crystal  space group  case  method  remark  result
GaSb0.25As0.75–Ge heterointerface on a (001) ZnSe substrate  -  -  ML-HSE06 + SOC  this method failed a lab check  electron barrier from the first layer into the second 0.0 eV
Fe2S6W  C2/m, No. 12  -  ML-r2SCAN+rVV10  -  predicted band gap 0.0 eV
As5KP5RbSe16  Pmmm, No. 47  -  ML-r2SCAN+rVV10  -  predicted band gap 1.6 eV
Ca5Hf2N6  C2/c  (11-1) surface  ML-r2SCAN meta-GGA  -  ionization energy 2.8 eV
Hf3N6NbSc2  C2/m, No. 12  -  ML-r2SCAN meta-GGA  -  phonon-limited resistivity at 300 K 38 μΩ cm
B2CaCu2 (112)  I4/mmm, No. 139  -  ML-RPBE  -  adsorption energy of N by RPBE -0.8 eV
Ca3AlN3  Pca21  -  ML-DD-RSH-CAM  -  predicted band gap 3.7 eV
Ba4HfAl4CS10O4  Cm  Cl on S's site  ML-r2SCAN with HSE06 band edges  further charges may be stable  transition level above valence band (0/-1) 2.8 eV